## BaCuScSeS2(100) slab in Cmcm, #63, from the bulk band edges
ML-HSE06 hybrid DFT results
valence band maximum below the vacuum level: 4.34 eV

## Ba3Bi2O6(001) slab in I4/mmm, #139, from the bulk band edges
ML-HSE06 hybrid DFT results
valence band maximum below the vacuum level: 3.57 eV

## Ca2SiO4 in P21/m, (001) surface, from the bulk band edges
ML-HSE06 hybrid DFT results
valence band maximum below the vacuum level: 5.64 eV

## Sc3SbO6(10-11) slab in R-3, #148, from the bulk band edges
ML-HSE06 hybrid DFT results
valence band maximum below the vacuum level: 5.03 eV

## BaWCr2O8 in P21/c, (100) surface, from the bulk band edges
ML-HSE06 hybrid DFT results
valence band maximum below the vacuum level: 6.45 eV

## BiInSe in C2/m, (100) surface, from the bulk band edges
ML-HSE06 hybrid DFT results
valence band maximum below the vacuum level: 5.05 eV

## calcium bromide(100) slab in P4_2/mnm, #136, from the bulk band edges
ML-r²SCAN+rVV10 results
valence band maximum below the vacuum level: 7.85 eV

## HoHTe in P-6m2, (20-21) surface, from the bulk band edges
ML-HSE06 hybrid DFT results
remark: 4f levels left out
valence band maximum below the vacuum level: 4.74 eV

## Dy2GeO5(100) slab in P2_1/c, #14, from the bulk band edges
ML-r2SCAN meta-GGA results
remark: 4f levels left out
valence band maximum below the vacuum level: 6.30 eV

## cesium tetrachlorozincate(001) slab in Pnma, #62, from the bulk band edges
ML-r²SCAN+rVV10 results
valence band maximum below the vacuum level: 6.58 eV

## SrPoO3(012) slab in P2_12_12_1, #19, from the bulk band edges
ML-HSE06 hybrid DFT results
valence band maximum below the vacuum level: 5.49 eV

## LaInSe3(010) slab in Cmcm, #63, from the bulk band edges
ML-HSE06 hybrid DFT results
valence band maximum below the vacuum level: 6.11 eV

## MnSnSi2O6 in C2/c, (100) surface, from the bulk band edges
ML-HSE06 hybrid DFT results
valence band maximum below the vacuum level: 5.62 eV

## Ru3SeS5(102) slab in P2_12_12_1, #19, from the bulk band edges
ML-HSE06 hybrid DFT results
valence band maximum below the vacuum level: 5.83 eV

## As2O3 in Pnma, (101) surface, from the bulk band edges
ML-r²SCAN+rVV10 results
valence band maximum below the vacuum level: 6.36 eV

## CaCu2O3 in Pmmn, (021) surface, from the bulk band edges
ML-r2SCAN meta-GGA results
valence band maximum below the vacuum level: 4.95 eV

## AgAcTe2(10-14) slab in R-3m, #166, from the bulk band edges
ML-HSE06 hybrid DFT results
valence band maximum below the vacuum level: 4.93 eV

## BaRu3O8 in C2/m, (101) surface, from the bulk band edges
ML-HSE06 hybrid DFT results
valence band maximum below the vacuum level: 6.37 eV

## LaSc7In7GaSe21S3(10-11) slab in R3, #146, from the bulk band edges
ML-HSE06 hybrid DFT results
valence band maximum below the vacuum level: 6.41 eV

## Ba4V3Ag7As6Se24(11-22) slab in P312, #149, from the bulk band edges
ML-r²SCAN+rVV10 results
valence band maximum below the vacuum level: 5.14 eV

## ZnBeSe2(0001) slab in R-3m, #166, from the bulk band edges
ML-HSE06 hybrid DFT results
valence band maximum below the vacuum level: 6.16 eV

## ScAlF6(10-14) slab in R-3, #148, from the bulk band edges
ML-r2SCAN meta-GGA results
valence band maximum below the vacuum level: 11.31 eV

## Na4Y7SbF48 in P-1, (101) surface, from the bulk band edges
ML-HSE06 hybrid DFT results
valence band maximum below the vacuum level: 10.59 eV

## SrLa2Ta2N6 in I4/mmm, (103) surface, from the bulk band edges
ML-r2SCAN meta-GGA results
valence band maximum below the vacuum level: 3.11 eV

## La4Zr3Te12(1-11) slab in P-1, #2, from the bulk band edges
ML-HSE06 hybrid DFT results
valence band maximum below the vacuum level: 5.11 eV

## ZnSnAsP(011) slab in I2_12_12_1, #24, from the bulk band edges
ML-r2SCAN meta-GGA results
valence band maximum below the vacuum level: 4.75 eV

## Ca3Ge2O7(001) slab in P2_1/c, #14, from the bulk band edges
ML-r2SCAN meta-GGA results
valence band maximum below the vacuum level: 5.90 eV

## Pr2TiO4(CN2) in P-1, #2, (010)-oriented surface, from the bulk band edges
ML-HSE06 hybrid DFT results
remark: 4f levels left out
valence band maximum below the vacuum level: 6.33 eV

## potassium tetrachloroferrate(III) in Pnna, #52, (101)-oriented surface, from the bulk band edges
ML-r²SCAN+U+rVV10 results
valence band maximum below the vacuum level: 7.79 eV

## Ba2GdAlSe5(100) slab in Cmc2_1, #36, from the bulk band edges
ML-r²SCAN+rVV10 results
valence band maximum below the vacuum level: 4.96 eV

## BCuOSe(001) slab in P4/nmm, #129, from the bulk band edges
ML-r2SCAN meta-GGA results
valence band maximum below the vacuum level: 4.72 eV

## K2GaF5(110) slab in P4/mmm, #123, from the bulk band edges
ML-HSE06 hybrid DFT results
valence band maximum below the vacuum level: 7.91 eV